Predictions of a model fitted to DFT for known or invented materials (not first-principles results):

- Ca2VO4Br (Pbcm): ML-DFT (r2SCAN) electronic permittivity by r2SCAN 3.49
- RbInSnO4 (P4122): ML-hybrid DFT (HSE06) predicted band gap 3.55 eV